Surrogate-model predictions

monoclinic ZrO2, complex of Cl substituting for O and substitutional Se on the O sublattice | surrogate HSE06 | binding energy of the +3 complex 0.29 eV
monoclinic HfO2, C_O-W_Hf pair | ML-estimated HSE06 | binding energy at E_F = mid-gap 2.51 eV
SiC in P63mc, Na_C bound to a nearest-neighbour C vacancy in the -1 charge state, 4H | ML-r2SCAN | migration barrier 4.65 eV